Surrogate-model predictions

Ni(111)/NbSi$_{2}$(0001)
functional: ML-r2SCAN+rVV10
remark: this method has passed no lab check, and failed one on pairs that react
work of separation (WoS): 4.53 J/m²

cubic ZnTe(100) on a trigonal CaCd$_{2}$As$_{2}$(10$\bar{1}$1) substrate
functional: ML-r2SCAN+rVV10
work of interfacial separation: 0.52 J/m²

Fm-3m Rb2PtCl6(100) on Fm-3m K2PtCl6(100)
functional: ML-r2SCAN+rVV10
work of interfacial separation: 0.22 J/m²

AgMg(110)/IrSi(011)
functional: ML-r2SCAN+rVV10
remark: this method has passed no lab check, and failed one on pairs that react
work of separation (WoS): 2.49 J/m²

cubic Laves phase NdMg$_{2}$(100) on a tetragonal Cu$_{2}$HgSiTe$_{4}$(001) substrate
functional: ML-r2SCAN+rVV10
remark: this method failed a lab check: work of separation
work of interfacial separation: 2.09 J/m²

Cmcm NiB(111) on Pmn21 Cu2MgSiS4(010)
functional: ML-r2SCAN+rVV10
remark: this method failed a lab check: work of separation
work of interfacial separation: 0.92 J/m²

tetragonal LaOCl(001) on a tetragonal InGaP$_{2}$(001) [zincblende (100)] substrate
functional: ML-r2SCAN+rVV10
work of interfacial separation: 0.46 J/m²

face-centered cubic Al(100) on an orthorhombic Ba$_{2}$PdF$_{6}$(100) substrate
functional: ML-r2SCAN+rVV10
remark: this method failed a lab check: work of separation
work of interfacial separation: 1.09 J/m²